Neural-network predictions for known or invented materials (not calculations).

ML-r²SCAN+rVV10 with HSE06 band edges run on Fm-3m Pt(111) on I-42m Cu2ZnSiTe4(001) (remark: this method failed a lab check) finished: n-SBH = 0.51 eV
ML-r²SCAN+rVV10 with HSE06 band edges run on cubic CaO(100) covered by cubic ScPt3(100), coincidence cell 2 (remark: this method failed a lab check) finished: n-SBH = 2.36 eV